Values estimated by a neural network for known or invented materials.

The (210) surface of ScN (Fm-3m) (from the bulk band edges) was studied in ML-r²SCAN, where its ionization energy equals 3.59 eV.

Mn3BiO8 (No. 212) was studied in ML-r²SCAN+U, where its predicted electronic band gap equals 1.02 eV.

Ga2In7Sc5N14 (No. 36) (temperature: 300) was studied in ML-r²SCAN, where its average lattice thermal conductivity κ_L at 300 K without isotope scattering (Boltzmann transport equation, r2SCAN) equals 15.4 W m-1 K-1.

Co3Y2Ge (No. 194) was studied in ML-r²SCAN, where its predicted electronic band gap equals 0.00 eV.

MgV2P2S8F2 (No. 2) was studied in ML-r²SCAN+U, where its electron effective mass equals 14.3 m_0.

Within ML-r²SCAN, a neutral O vacancy in BaZn2(AsO4)2 (R-3) (O-rich) is found to have a defect formation energy of 2.27 eV.

tetragonal Bi2OS2(001) on cubic K3AuO(110) was studied in ML-r²SCAN+rVV10 with HSE06 band edges, where its valence band discontinuity ΔE_v (positive if higher in the film) equals -0.92 eV.

Within ML-r²SCAN, InNaRbK2Sb3 (No. 2) is found to have a m_h of 1.34 m_0.

non-crystalline Ge5Sb28Te67 was studied in ML-HSE (remark: a learned potential made the glass), where its predicted E_gap (excl. tail states) equals 1.16 eV.

Within ML-r²SCAN+rVV10 with HSE06 band edges, the orthorhombic Co2Si(100)/GeSbSe(001) [Pnna] contact (remark: this method failed a lab check) is found to have a Schottky barrier height for electrons of 1.01 eV.

Within ML-r²SCAN, the (0001) surface of PdGeF6 (R-3) is found to have a surface energy γ of 0.71 J m-2.

Lanthanum incorporated on the barium sublattice (LaBa) in Y4BaSi5O17 (No. 11) was studied in ML-HSE (remark: further charges may be stable), where its (0/+) charge transition level above the VBM equals 5.90 eV.

Within ML-r²SCAN+rVV10 with HSE06 band edges, CuPd(110) on SnO2(101) (rutile structure) is found to have a Schottky barrier height for electrons of 0.17 eV.

Within ML-r²SCAN+rVV10, the VPS3 bilayer (remark: this method failed a lab check) is found to have a work of adhesion of 0.264 J m-2.

Within ML-HSE06 + spin-orbit coupling, the interface of In0.5625Al0.4375P with Ge on a (001) Si substrate (remark: this method failed a lab check) is found to have a conduction band discontinuity ΔE_c (positive if higher in the second layer) of 0.10 eV.

non-crystalline 49.3Sc2O3·46.3SiO2·4.5TiO2 was studied in an ML model of a learned potential, where its ρ equals 3.34 g/cm3.

Within ML-r²SCAN with HSE06 band edges, S vacancy in Ag2CdGeS4 (Pmn21) (remark: further charges may be stable) is found to have a (-/0) charge transition level above the VBM of 1.54 eV.

TiTlSbO6 (No. 34) was studied in ML-r²SCAN+U and HSE06, where its static dielectric constant κ equals 23.8.

Al3Ir8Sc4Si (No. 221) was studied in ML-r²SCAN, where its bulk elastic modulus equals 217 GPa.

Interstitial silver (Ag_i) diffusion in AgInSe2 (silver indium selenide) (No. 122) (ion charge: 1, path: the easiest) was studied in ML-HSE06 on a learned potential's paths, where its migration energy equals 0.07 eV.

Within ML-r²SCAN, a (10-10)-oriented surface of Ni2Rb2Si2O7 (No. 162) is found to have an ionization energy of 3.42 eV.

TiCaPoCO7 (No. 19) was studied in ML-r²SCAN (remark: without LO-TO splitting), where its highest phonon wavenumber at q = 0 (without LO–TO splitting) equals 1402 cm^-1.

ordered K0.5Li0.5O (No. 59) was studied in ML-HSE (remark: without LO-TO splitting), where its highest phonon wavenumber at q = 0 (without LO–TO splitting) equals 934 cm^-1.

Within ML-r²SCAN+rVV10, AlIn2AsSe3 (No. 156) is found to have a bulk elastic modulus of 35.3 GPa.

the hexagonal LaCu2(0001)/cubic K2Te(110) contact was studied in ML-r²SCAN+rVV10 with HSE06 band edges (remark: this method failed a lab check), where its Schottky barrier height for electrons equals 0.63 eV.

InP/ZnS0.25Te0.75 on GaAs(110) was studied in ML-HSE06 + spin-orbit coupling (remark: this method failed a lab check), where its valence band discontinuity ΔE_v (positive if higher in the first layer) equals -0.25 eV.

Within ML-r²SCAN+rVV10, tetragonal TiAl(101)/rhombohedral GaBO3(10-11) (remark: this method failed a lab check) is found to have an interfacial work of separation of 1.95 J m-2.

Within ML-r²SCAN, Hg7Zn3O10 (Pmmn) is found to have an ε_∞ (r2SCAN) of 6.40.

Within ML-r²SCAN, IrNiMgLa2Na2N (No. 166) is found to have a bulk elastic modulus of 39.8 GPa.

Within ML-RPBE, a (10-10)-oriented surface of Zr2GeC (No. 194) is found to have a carbon adsorption energy calculated with the RPBE functional of 2.36 eV.

Within ML-r²SCAN, paired Co-on-B and B-on-Co antisites in Co14Y2B (No. 136) (charge: 0) is found to have a formation energy of a close antisite pair of 0.53 eV.

A (001)-oriented surface of RaUP2O8 (No. 15) was studied in ML-r²SCAN+U, where its surface energy γ equals 0.68 J m-2.